Output of a DFT surrogate:

formula  space group  theory  predicted band gap [eV]
BiNi$_2$Re$_2$SbO$_{14}$  No. 2  ML-HSE06  2.81
La$_2$Zn$_2$PbO$_8$  No. 7  ML-HSE06  1.68
TiTaO$_4$  No. 109  ML-GW (G₀W₀@HSE06)  2.12
Mg$_2$Cd$_7$Te$_{30}$Mo$_{12}$  No. 36  ML-HSE06  1.10
Rb$_3$Ag$_2$GaS$_4$  No. 33  ML-HSE06  2.99
Tl$_2$Sc$_2$PaTe$_6$  No. 12  ML-HSE06  1.36
FrCa$_2$ScNiO$_5$  No. 71  ML-DD-r2SCANH with spin-orbit coupling  4.43
LiMgPO$_4$  No. 82  ML-HSE06  7.19